Rough figures, taken from calculations and perturbed at random

wurtzite GaN (P63mc), C on Ga's site next to F on N's site; approximate HSE06; binding energy (neutral pair from neutral constituents, positive if bound): 1.84 eV
3C-silicon carbide (F-43m, no. 216), N_{C}-N_{C} complex; approximate HSE06; binding energy (Fermi level at the conduction band minimum, positive if bound): -0.38 eV
β-gallia (C2/m, no. 12), Li_{Ga}-Sn_{Ga} complex; approximate HSE06; binding energy (Fermi level in the middle of the gap, positive if bound): 0.89 eV
orthorhombic disilicon dinitride oxide (Cmc21, no. 36), migration of the La interstitial, charge state +3; approximate r2SCAN; migration energy (Em) parallel to [0 0 1]: 1.66 eV
diamond cubic silicon (Fd-3m, no. 227), Al_{Si}-Te_{Si} complex; approximate HSE06; binding energy (Fermi level at the valence band maximum, positive if bound): 1.24 eV
alpha-aluminium oxide (R-3c, no. 167), C_{O}-F_{O} complex; approximate HSE06 (remark: C_O–F_O(+7) has rearranged away from the named sites; C_O–F_O(+7) may not be converged; C_O(+6) may not be converged); binding energy ((C_{O}–F_{O})^{•••••••} from C_{O}^{••••••} + F_{O}^{•}, positive if bound): -2.64 eV
cubic gallium(III) arsenide, B_{Ga}-Si_{As} complex; approximate HSE06 (remark: B_Ga–Si_As(-1) can rearrange into a lower defect); binding energy (neutral pair from neutral constituents, positive if bound): 0.16 eV
wurtzite aluminum nitride (P63mc, no. 186), Be_{Al}-H_{i} complex; approximate HSE06; binding energy ((Be_{Al}–H_{i})′′ from Be_{Al}′ + H_{i}′, positive if bound): -0.29 eV
HfZrO4 (Pc), Sc on Hf's site next to Ti on Hf's site, an ordered alloy; approximate HSE06 (remark: the host may rearrange around Sc_Hf–Ti_Hf(+1)); binding energy ((Sc_{Hf}–Ti_{Hf})^{•} from Sc_{Hf}^{×} + Ti_{Hf}^{•}, positive if bound): -0.28 eV
Y3Al5O12 (Ia-3d), Ti migration by the interstitial mechanism, garnet, charge +2, unpaired electrons: 2; approximate r2SCAN; E_mig for 3D diffusion: 1.13 eV
zinc-blende ZnS (F-43m, no. 216), S-vacancy-assisted migration of S-site N, charge state +1; approximate HSE06; E_mig for 3D diffusion: 2.65 eV
zincite (zinc(II) oxide), Na_{Zn}-H_{i} complex; approximate HSE06 (remark: a level of Na_Zn may be missing); binding energy (Fermi level in the middle of the gap, positive if bound): 0.85 eV
germanium-I, Sb_{Ge}-Si_{Ge} complex; approximate HSE06; binding energy (neutral pair from neutral constituents, positive if bound): -0.09 eV
m-hafnium dioxide, S_{O}-V_{O} complex; approximate HSE06 (remark: a level of S_O–v_O may be missing); binding energy (neutral pair from neutral constituents, positive if bound): 0.98 eV
2H-WS2 (P63/mmc), C on S's site next to a vacancy of S; approximate HSE06; binding energy ((C_{S}–V_{S})^{×} from C_{S}^{×} + V_{S}^{×}, positive if bound): 1.12 eV
h-BN (P63/mmc), B on N's site next to a vacancy of N; approximate HSE06 (remark: B_N–v_N(-1) has rearranged away from the named sites; B_N–v_N(-2) has rearranged away from the named sites); (-/2-) charge transition level above the VBM: 5.45 eV
MgO (Fm-3m), Na on Mg's site next to Ti on Mg's site; approximate HSE06; binding energy (Fermi level at the valence band maximum, positive if bound): 0.76 eV
monoclinic zirconium oxide, Mg_{Zr}-N_{O} complex; approximate HSE06; (+/0) charge transition level below the CBM: 2.94 eV
c-indium sesquioxide, N_{O}-V_{O} complex; approximate HSE06 (remark: the host may rearrange around N_O–v_O(+4)); binding energy ((N_{O}–V_{O})^{••••} from N_{O}^{••} + V_{O}^{••}, positive if bound): -0.79 eV
bromellite (beryllia), V_{Be}-V_{O} complex; approximate HSE06; (-/2-) charge transition level above the VBM: 6.05 eV
ZrSiO4 (I41/amd), P on Si's site next to a vacancy of Si; approximate HSE06 (remark: the host may rearrange around P_Si–v_Si(+3); P_Si–v_Si(+3) has rearranged away from the named sites; P_Si–v_Si can rearrange into a lower defect; a lower state of P_Si–v_Si(+3) may be missing; v_Si(0) can rearrange into a lower defect; the host may rearrange around v_Si(0); v_Si can rearrange into a lower defect); binding energy ((P_{Si}–V_{Si})^{•••} from P_{Si}^{•} + V_{Si}^{×} + 2 h⁺, positive if bound): 2.07 eV
zinc-blende indium(III) phosphide, V_{In} center; approximate HSE06 (remark: v_In can rearrange into a lower defect); (2-/3-) charge transition level above the VBM: 0.76 eV
hexagonal lanthanum(III) oxide, N_{O}-Zr_{La} complex; approximate HSE06; binding energy ((N_{O}–Zr_{La})^{×} from N_{O}′ + Zr_{La}^{•}, positive if bound): 0.78 eV
tetragonal stannous oxide, Ga_{Sn}-Na_{Sn} complex; approximate HSE06; (0/2-) charge transition level above the VBM: 0.43 eV
α-quartz silicon dioxide (P3221, no. 154), migration of the Pt interstitial, charge state +2; approximate HSE06; migration energy (Em) parallel to [0 0 1]: 1.06 eV
2H-molybdenum(IV) sulfide, Cl_{S}-Re_{Mo} complex; approximate HSE06 (remark: at or just beyond a band edge in HSE06); (0/-) charge transition level above the VBM: 1.56 eV
zinc-blende gallium(III) phosphide (F-43m, no. 216), migration of the N interstitial, charge state 0, unpaired electrons: 1; approximate HSE06; E_mig for 3D diffusion: 1.44 eV
beta-silicon nitride (P63/m, no. 176), Si_{N}-O_{i} complex; approximate HSE06 (remark: Si_N–O_i(+3) can rearrange into a lower defect; the host may rearrange around Si_N–O_i(+3); Si_N–O_i can rearrange into a lower defect); binding energy ((Si_{N}–O_{i})^{•••} from Si_{N}^{••} + O_{i}^{•}, positive if bound): 4.34 eV
IGZO (P2/m, no. 10), Li_{Zn}-F_{i} complex, ordered alloy; approximate HSE06 (remark: Li_Zn–F_i(0) can rearrange into a lower defect; Li_Zn–F_i can rearrange into a lower defect); (0/-) charge transition level above the VBM: 1.28 eV
cubic calcium fluoride, La_{Ca}-H_{i} complex; approximate HSE06 (remark: the host may rearrange around La_Ca–H_i(-1)); (0/-) charge transition level below the CBM: 0.83 eV